Estimates, from a fitted model

ML-estimated static dielectric constant
Na₆AsO₅Br: 6.9
Rb6Bi4O9: 10.3
BeGaSiO4(OH): 7.0
Li2Eu1.8Cs0.2Nb3O10: 37.9
NaYTe2O6: 10.8
VOH₃: 9.0
ZrTe₃S₈: 24.5
BaZr₂Zn₂O₇: 26.6
PH3SO7: 5.3
CdGa₂Sr₂O₆: 12.0
InCl3: 6.4
Fe0.3Zn0.7O: 13.5
Ba2FeHf2O7: 20.6
Nb₂TeF₆: 12.5
CeTiS₄: 26.4
CeH14Cl3S7 (P-1): 6.3
BaGaSbO₅: 12.6
Ag₂As₀.₉₉P₀.₀₁HO₄: 8.6
Ba₃Mg₂Te₃O₁₁: 10.3
CaNb₄S₁₁ (P6₃22, no. 182): 27.9
Ca₀.₃Sr₀.₇Co₀.₉₂Al₀.₁₆Si₁.₉₂O₆: 8.2
LuBr3 (Pnma): 6.8
Bi₃ReO₈: 44.6
CuIn₀.₃Ga₀.₇O₂: 9.1
Sr4GdB3O10: 10.7
AgB₃O₅: 6.7
Ba5TaSb3S15: 18.2
NaBC: 13.4
ScMn₂TaS₆: 23.3
Ba₃Ta₂CuO₉: 26.9
Ba₂In₀.₈₅Fe₀.₁₅NbMo₀.₀₂O₆.₀₆: 33.2
Cu1.69Ni0.31O: 7.8